Compound, Space group, System, Theory, Remark, Result
Y2Rh4Al5, Fmmm, -, ML-DFT-r2SCAN, -, V/N 18 Å³/atom
YTeSe, "Immm, orthorhombic", -, ML-r2SCAN+rVV10, -, reflectivity at the dip 19 %
potassium vanadium phosphide (K8VP4), "Fd-3m, cubic", -, ML-DFT-r2SCAN, -, magnetisation μ0M 0.02 T
NaYS2(0001)/Si(111) heterostructure, -, -, ML-r2SCAN+rVV10 with HSE06 band edges, -, conduction band discontinuity ΔEc (positive if higher in NaYS2) 1.9 eV
CuAlIn4Se8, F-43m, -, ML-DFT-r2SCAN, -, phonon zero-point energy EZP 26 meV/atom
"CaZn2P2(0001)/SrTiO3(100) heterostructure, lattice match 3", -, -, ML-r2SCAN+rVV10 with HSE06 band edges, -, conduction band discontinuity ΔEc (positive if higher in CaZn2P2) 1.0 eV
CoAl(110) bonded to fluorite-type BaF2(111), -, -, ML-r2SCAN+rVV10, this method failed a lab check, "min(W_sep, 2γ_metal) 0.5 J/m^2"
Li10B14O25Br2, "F23, cubic", -, ML-DFT-r2SCAN, -, largest thickness-shear coupling k² 0 %
CsRb2Gd3Br4Cl8, P2221, at 300 K, ML-DFT-r2SCAN, -, median lifetime of heat-carrying phonons 3.4 ps
sodium copper yttrium fluoride (Na2CuYF7), "Pnma, orthorhombic", at a temperature of 300 K, ML-DFT-r2SCAN, -, phonon thermal conductivity for a grain size of 100 nm 1.2 W/m·K
Ba9GeS6O5, "P2_12_12_1, orthorhombic", Sn_Ge defect, "ML-r2SCAN, against HSE06's band edges", -, depth of the deepest CTL from the closest band edge 0.8 eV
Ca3Mn4Ga2Si4Sn, "I4/mmm, tetragonal", -, ML-DFT-r2SCAN, -, ħω of the lowest plasmon 15 eV